Calculated results with some random noise added

We ran approximate HSE on C on N's site next to Si on B's site in BN (F-43m) and found that its association energy (positive = bound) for C_N[0] + Si_B[+1] → (C_N-Si_B)[+1] is 0.11 eV. When the Bi_Si–C_i center in c-elemental silicon is calculated with approximate HSE, the association energy (positive = bound) for Bi_Si[+1] + C_i[0] → (Bi_Si-C_i)[+1] is 0.25 eV. When the N_O defect in c-diindium trioxide is calculated with approximate HSE, the (0/+2) defect level below the bottom of the conduction band is 0.47 eV. We ran approximate HSE on N on O's site next to interstitial F in alpha-quartz SiO2 (P3221) (remark: N_O–F_i can rearrange into a lower defect; F_i can rearrange into a lower defect) and found that its association energy (positive = bound) for neutral pair from neutral constituents is 2.65 eV. When the C_As–Te_As center in CuAu-type InGaAs2 (atomically ordered alloy) is calculated with approximate HSE, the association energy (positive = bound) for neutral pair from neutral constituents is 1.12 eV. When the Al_Hf–Mg_Hf center in monoclinic hafnium(IV) oxide is calculated with approximate HSE (remark: the host may rearrange around Al_Hf–Mg_Hf(0)), the association energy (positive = bound) for Al_Hf[0] + Mg_Hf[0] → (Al_Hf-Mg_Hf)[0] is 1.21 eV. When Ca on La's site next to Hf on Al's site in rhombohedral LaAlO3 (R-3c) is calculated with approximate HSE, the association energy (positive = bound) for Ca_La[-1] + Hf_Al[+1] → (Ca_La-Hf_Al)[0] is -0.13 eV. When a complex of vanadium substituting for Si and interstitial H in 4H-carborundum is calculated with approximate HSE, the association energy (positive = bound) for vanadium_Si[-1] + H_i[-1] → (vanadium_Si-H_i)[-2] is 0.3 eV. When the Fe–vacancy pair moving on the Al sublattice in wurtzite aluminium nitride (P6_3mc, #186) (q=-3, unpaired electrons: 5) is calculated with approximate r²SCAN, the migration energy barrier E_m parallel to the (0 0 1) plane is 2.09 eV. We ran approximate HSE on the B_Mg–Li_Mg center in periclase (magnesium monoxide) and found that its association energy (positive = bound) for B_Mg[0] + Li_Mg[-1] → (B_Mg-Li_Mg)[-1] is 0.35 eV. We ran approximate HSE on the Sr_La–V_O center in hexagonal lanthanum sesquioxide (P-3m1, #164) and found that its association energy (positive = bound) for E_F at midgap is 0.64 eV. We ran approximate HSE on Cl on O's site next to F on O's site in monoclinic ZrO2 (P21/c) (remark: the host may rearrange around Cl_O(+3)) and found that its association energy (positive = bound) for Cl_O[+3] + F_O[+1] → (Cl_O-F_O)[+4] is -0.21 eV. We ran approximate HSE on the O_P–S_P center in cubic indium monophosphide (F-43m, #216) and found that its association energy (positive = bound) for E_F at the VBM is -0.17 eV. We ran approximate HSE on the Mn_Ga–V_N center in wurtzite gallium mononitride (P6_3mc, #186) and found that its association energy (positive = bound) for Mn_Ga[-1] + V_N[0] → (Mn_Ga-V_N)[-1] is 0.67 eV. When the O_Se–V_W center in 2H-tungsten(IV) selenide (P6_3/mmc, #194) is calculated with approximate HSE, the association energy (positive = bound) for O_Se[0] + V_W[-3] → (O_Se-V_W)[-3] is 0.49 eV. When the N_C–O_C center in carbon (Fd-3m, #227) is calculated with approximate HSE, the (-1/0) defect level above the top of the valence band is 4.18 eV. We ran approximate HSE on the Ca_Al–V_Al center in alpha-aluminum(III) oxide (R-3c, #167) (remark: Ca_Al–v_Al(-4) may not be converged; Ca_Al–v_Al can rearrange into a lower defect; v_Al can rearrange into a lower defect) and found that its association energy (positive = bound) for E_F at midgap is -0.63 eV. We ran approximate r²SCAN on Br migration by the interstitial mechanism in ZnSe (F-43m) (zinc-blende, charge -1) and found that its 3D migration barrier is 0.02 eV. When the Sr_Hf–Ti_Hf center in hafnium zirconate (Pc, #7) (atomically ordered alloy) is calculated with approximate HSE (remark: the host may rearrange around Sr_Hf–Ti_Hf(0)), the association energy (positive = bound) for neutral pair from neutral constituents is 0.75 eV. We ran approximate HSE on the Al_Sn–N_O center in tetragonal rutile tin(IV) oxide (remark: Al_Sn–N_O(+3) has rearranged away from the named sites) and found that its (-1/+3) defect level above the top of the valence band is 1.33 eV. We ran approximate HSE on Al on Zn's site next to a vacancy of Ga in InGaZnO4 (P2/m) (an ordered alloy) (remark: the host may rearrange around Al_Zn–v_Ga(+1); Al_Zn–v_Ga(-2) can rearrange into a lower defect; Al_Zn–v_Ga can rearrange into a lower defect) and found that its (-2/+1) defect level above the top of the valence band is 1.65 eV.